This document contains no calculations or measurements, only machine-learned estimates of what each named method would give. Some random noise has been added.

Density functional theory with ML-r2SCAN puts the segregation energy (dopant energy at the best interface site minus that inside the semiconductor) for one Al atom in an interstitial position at the junction of Au and Si(111) (remark: an idealized interface) at -3.1 eV.
Evaluating the interface segregation energy (referenced to the dopant inside the semiconductor, negative if the best interface site attracts it) for a substitutional Ga atom in the interfacial region of Pd3P/SiGe(001) (remark: an idealized interface) with ML-r2SCAN gives -0.2 eV.
The ML-r2SCAN result for the segregation energy (final minus initial energy as the dopant leaves the semiconductor interior for the best interface site) of Ni on Si(001) with a substitutional B atom at the interface (remark: an idealized interface) is -0.47 eV.
The best-site segregation energy (interface minus semiconductor interior) that ML-r2SCAN assigns to Te on a host lattice site at the interface that Si(110) forms with Rh2Sb (relaxed from COD 7222905) (remark: an idealized interface) is -1.63 eV.
Density functional theory with ML-r2SCAN puts the bulk-to-interface transfer energy (dopant energy at the best interface site minus that in the semiconductor) for the Hf interstitial at an interface site in the RhSi/Ge(001) stack (remark: an idealized interface) at -2.9 eV.
At the ML-r2SCAN level, the interface segregation energy (lowest-energy interface site minus semiconductor bulk site) for Li at an interstitial site in the interfacial region of RhGa/Si(111) (remark: an idealized interface) is about -1.6 eV.
